Values estimated by a neural network for materials that may not exist (not calculations)

HfAg₂Te₂Se₄S [P2₁2₁2₁] / ML-hybrid DFT (HSE06) / predicted band gap 1.32 eV
β-In₀.₂₅Al₀.₇₅GaO₃/β-Ga₁.₅Al₀.₅O₃, strained to β-Al₀.₇₅In₀.₅Ga₀.₇₅O₃ (001) / an ML model of a dielectric-dependent hybrid with spin–orbit coupling (remark: this method failed a lab check) / hole barrier from the first layer into the second -0.07 eV
K₁₁Si₁₂AsSe₃₆ [P321] / ML-HSE06+D3 / predicted band gap 2.41 eV
CdAlPSe [R3m], P-on-Se antisite defect (P_{Se}) / ML-DD-RSH-CAM (remark: further charges may be stable) / transition level above valence band (+1/0) 0.23 eV
AgNb0.5Sb0.5O3/SrZrO3 on PrScO3(001) / an ML model of a dielectric-dependent hybrid with spin–orbit coupling (remark: this method failed a lab check) / electron barrier from the first layer into the second 1.98 eV
Sm₂AlScO₆ [P1̄] / ML-r²SCAN+U (remark: 4f levels left out) / predicted band gap 4.92 eV
InGaAs₂(001) [P4̄m2] [zincblende (100)]/Ga₂AsP(100) [P4̄m2] [zincblende (110)] interface / ML-r²SCAN+rVV10 with HSE06 band edges / valence offset (film less substrate) 0.22 eV
Ti3Ag5PdSn3 [P3m1] / ML-r²SCAN+rVV10 / formation energy -0.17 eV/atom